Sr$_2$Mg$_3$F$_{10}$ (C2/m) | ML-r²SCAN + SOC | r2SCAN band gap with spin-orbit coupling: 8.0 eV
Sr$_2$YAsO$_6$ (Fm-3m) | ML-r²SCAN + SOC | r2SCAN band gap with spin-orbit coupling: 4.7 eV
KLaTe$_4$ (P4/nbm) | ML-r²SCAN + SOC | r2SCAN band gap with spin-orbit coupling: 0.5 eV
NH$_4$K$_5$Zn$_4$Sn$_5$S$_{17}$ (I-4m2) | ML-r²SCAN + SOC | r2SCAN band gap with spin-orbit coupling: 2.0 eV